Estimated by a model fitted to DFT

## Cu(111)/In(110) stack
surrogate r²SCAN+rVV10 results
work of separation: 2 J/m²

## Pm-3m TbZn(110) on P63mc PbI2(0001) [4H polytype]
surrogate r²SCAN+rVV10 results
remark: this method failed a lab check: work of separation
work of separation: 1 J/m²